Source of all values: a machine-learned model estimating the named method's output, not calculations or measurements. Some random noise has been added.

For Ag(111) bonded to delafossite-type PtCoO2(01-12) with a sheet density of 1.3e15 B atoms per cm² in between (remark: not checked against measurements), we find the ML-estimated r2SCAN interfacial work of separation to be about 0.8 J/m2.
When a single Mn interstitial where Hf5Si3 (Mn5Si3 type) meets SiGe(110) (remark: an idealized interface) is treated with ML-estimated r2SCAN, the bulk-to-interface transfer energy (dopant energy at the best interface site minus that in the semiconductor) is about -2.67 eV.
The ML-estimated r2SCAN result for the relaxed work of separation of NiAl(110)/molybdenum disilicide-type WSi2(001) with a sheet density of 6.1e14 N atoms per cm² between film and substrate (remark: not checked against measurements) is 1.91 J/m2.
The pairwise binding energy for GaAs (F-43m) containing one Cr atom in place of a host Ga atom and interstitial Cr as nearest neighbours (remark: all defects neutral), according to ML-estimated HSE06, is 1.99 eV.
The predicted dopant segregation energy for interstitial H sitting between the Cu film and the Si(111) surface (remark: an idealized interface), using ML-estimated r2SCAN, is about -0.7 eV.
Based on ML-estimated r2SCAN, the interfacial work of separation for Pd(111) on PtCoO2(11-20) (delafossite structure) with 1.4e15 F atoms per square centimetre where the two meet (remark: not checked against measurements) is estimated at about 2.2 J/m2.
As for one Ta atom in place of a host Si atom with a single Au interstitial as its nearest neighbour in SiGe, ordered as zinc blende (the real alloy is random), the pairing energy (isolated neutral defects minus neutral pair, positive if bound) with ML-estimated HSE06 comes out at about 3.0 eV.
We consider Pt(111) on YF3(010) (β-YF3 structure) with 3.6 atoms of S per square nanometre trapped beneath the film (remark: not checked against measurements), for which the ML-estimated r2SCAN relaxed separation work (lower of the values for leaving the impurity on the film or on the substrate) is 0.1 J/m².
